A fitted model's guesses for possibly hypothetical materials (not first-principles results)

We ran an ML model of a dielectric-dependent hybrid + spin-orbit coupling on the β-Ga$_{2}$O$_{3}$–β-Al$_{1.25}$Ga$_{0.75}$O$_{3}$ heterointerface (substrate: β-AlGaO$_{3}$(001)) (remark: this method failed a lab check) and found that its band offset VBM(β-Ga$_{2}$O$_{3}$) − VBM(β-Al$_{1.25}$Ga$_{0.75}$O$_{3}$) is 0.20 eV.